Surrogate-model predictions

* IrO₂(100) (P4₂/mnm)/Sr(101̄0) (P6₃/mmc) interface: estimated r2SCAN+rVV10 ideal work of separation 4.87 J m⁻²
* TiSe₂(0001) (P3̄m1)/HfIr₃(111) (Pm3̄m) interface: estimated r2SCAN+rVV10 ideal work of separation 1.81 J m⁻²